1. LiInGaAg₅Au (P4mm), (1 0 0) facet: ML-r2SCAN meta-GGA surface energy 0.82 J/m²
2. Ta₃InFeCuO₁₁ (C2/m): ML-r2SCANh static dielectric constant 28.7
3. amorphous Ge18Se43Te39: ML-r2SCAN with HSE06's shift (remark: a learned potential made the glass; this method failed a lab check) estimated Tauc gap 1.00 eV
4. ordered RbGa₀.₅Al₃.₅ (P4̄m2), (1 1 2) facet: ML-r2SCAN meta-GGA work function 3.35 eV
5. Sc₃Pd₂Zn₇ (R3̄m): ML-r2SCAN meta-GGA resistivity at 300 K 32.6 μΩ cm
6. TiSi contact to SiGe(110): ML-r2SCAN with HSE06 band edges (remark: this method failed a lab check) electron barrier 0.61 eV
7. AgV₂Se₄ (P3m1): ML-r2SCAN+rVV10 shear modulus 20.9 GPa
8. RbNaTiSe₃ (C2/m): ML-r2SCAN+rVV10 hole mass 1.54 m_e
9. gallium-germanium-arsenic-tellurium glass (6 at.% Ga, 28 at.% Ge, 13 at.% As and 53 at.% Te): ML-r2SCAN+D3 (remark: a learned potential made the glass) estimated gap without tail states 1.00 eV
10. ordered Mg₀.₂₅Cd₀.₂₅Zn₀.₅Te (I4̄2m), Li dopant on a Mg site (Li_Mg): ML-r2SCAN+rVV10 with HSE06 band edges (remark: further charges may be stable) transition level above valence band (0/-1) 0.11 eV
11. Nd₂Sc₇GePt₂S₃ (R3̄m): ML-r2SCAN meta-GGA plasma frequency 2.28 eV
12. ScNbO₄ (C2/c), Cl dopant on an O site (Cl_O): ML-r2SCAN with HSE06 band edges (remark: further charges may be stable) transition level above valence band (+1/0) 3.85 eV
13. Li2HfSe3 (C2/m), (201) surface: ML-r2SCAN+rVV10 surface energy 0.55 J/m²
14. Nd₂NiO₄ (Immm): ML-r2SCAN+rVV10 formation energy -2.93 eV per atom
15. MgSr₂(PO₄)₂ (P1̄): ML-r2SCAN meta-GGA formation energy -3.05 eV per atom
16. amorphous As21Ge12Si20Se40Te7: an ML model of a learned potential density 3.89 g/cm³
17. P6₃/mmc Zr(101̄0)/P3̄m1 HfSe₂(0001): ML-r2SCAN+rVV10 with HSE06 band edges (remark: this method failed a lab check) electron barrier 0.16 eV
18. GaAs0.5Sb0.5/Hg0.6875Mg0.3125S on InP(001): ML-HSE06 + SOC (remark: this method failed a lab check) hole barrier from the first layer into the second 1.29 eV
19. MnCr₃In₆Sn₂O₁₈ (R3m): ML-r2SCAN+U+rVV10 shear modulus 74 GPa
20. Cu₃PSe₂S₂ (Pmn2₁), (1 1 0) facet, from the bulk band edges: ML-r2SCAN meta-GGA ionization potential 4.77 eV
21. CaAuAlO4 (P21/c), (100) surface: ML-r2SCAN meta-GGA ionization potential 5.41 eV
22. Zr₂₃.₃Si₆.₇Ti₃.₃O₆₆.₇ glass: ML-r2SCAN meta-GGA (remark: a learned potential made the glass) static dielectric constant 18.5
23. ordered Cd₀.₇₅Zn₀.₂₅S (I4̄2m), S self-interstitial (Sᵢ): ML-HSE06 hybrid DFT (remark: further charges may be stable) transition level above valence band (0/-1) 2.28 eV
24. MoO(OH) (P2₁/m): ML-r2SCAN+U estimated band gap 3.32 eV